Crystal, Symmetry, System, Method, Remark, Result
Sr3InRhO6, R-3c, for T = 300 K, ML-r2SCAN meta-GGA, -, isotopically pure lattice thermal conductivity 6 W/(m K)
Cd2As2Se6, R-3, "(11-23) surface, from the bulk band edges", ML-r2SCAN+rVV10, -, ionization energy 5.8 eV
Ta16GaAg, I4/mmm, -, ML-r2SCAN meta-GGA, -, bulk modulus 193 GPa
SrCuZn2Au, I4mm, -, ML-r2SCAN meta-GGA, -, bulk modulus 70 GPa
CuIn3, Pm-3m, -, "ML-r2SCAN+rVV10, quasi-harmonic to first order", -, mean linear thermal expansion at 300 K by r2SCAN 24 10⁻⁶/K
Mg3CoO4 (01-18), R-3m, -, ML-r2SCAN meta-GGA, -, ionization energy 3.7 eV
Pt(111)/W2B(101), -, -, ML-r2SCAN+rVV10, this method failed a lab check, work of separation 5.2 J/m²
fcc metallic silver, -, isolated Ba solute atom, ML-r2SCAN meta-GGA, -, heat of solution from its element 1.1 eV
amorphous Si21.4Y12Sr2.9O63.7, -, -, ML-r2SCAN meta-GGA, a learned potential made the glass, formation energy -3.3 eV/atom
WMoSe2S2, P-6m2, niobium substituting for tungsten, ML-r2SCAN+rVV10 with HSE06 band edges, further charges may be stable, transition level above valence band (0/-1) 0.1 eV
AlGaAs (18.75% Al)/InAlP (31.25% In) heterojunction grown on AlAs0.3125P0.6875(001), -, -, ML-HSE06 + SOC, this method failed a lab check, electron barrier from the first layer into the second -0.3 eV
TiAl2 deposited on diamond(001), -, -, ML-r2SCAN with HSE06 band edges, this method failed a lab check, electron barrier 3.8 eV
CsLu(SeO4)2, R-3, -, ML-r2SCAN meta-GGA, -, hole mass 10 m_e
TaCoMg2 (012), Pmmn, -, ML-r2SCAN meta-GGA, -, work function 3.8 eV
C26H18S6O12, P-1, -, ML-r2SCAN+rVV10, -, mean electron mass 5 m_e
Ca2Mg3Be4Si2Se12, P-1, interstitial Se, ML-HSE06 hybrid DFT, further charges may be stable, transition level above valence band (+1/0) 0.5 eV